ML-HSE06 + SOC gives the GaAs/GaP₀.₅₆₂₅As₀.₄₃₇₅ interface on GaSb₀.₆₂₅P₀.₃₇₅(001) (remark: this method failed a lab check) a conduction-band offset (GaAs₀.₄₃₇₅P₀.₅₆₂₅ minus GaAs) of 0.2 eV.
ML-HSE06 + SOC gives the Ga₀.₈₇₅Al₀.₁₂₅N/Al₀.₈₁₂₅In₀.₁₈₇₅N interface on Al₀.₁₈₇₅Ga₀.₈₁₂₅N(101̄0) (remark: this method failed a lab check) a conduction-band offset (In₀.₁₈₇₅Al₀.₈₁₂₅N minus Al₀.₁₂₅Ga₀.₈₇₅N) of 0.1 eV.